Estimates for ideal, clean interfaces

According to estimated r²SCAN+rVV10, P6/mmm YSi2(11-20) on Pnnm RuSb2(101) (remark: this method failed a lab check: work of separation) has an ideal work of separation of 1.83 J m⁻².
At the estimated r²SCAN+rVV10 level, the K (100)/K<sub>2</sub>MgH<sub>4</sub> (001) interface (remark: this method failed a lab check: work of separation) shows an ideal work of separation of 0.17 J m⁻².
According to estimated r²SCAN+rVV10, the CuGaTe<sub>2</sub> (110)/BeSe (110) interface has an ideal work of separation of 0.2 J m⁻².
According to estimated r²SCAN+rVV10, the Pd<sub>7</sub>Se<sub>4</sub> (010)/Os (0001) interface has an ideal work of separation of 3.06 J m⁻².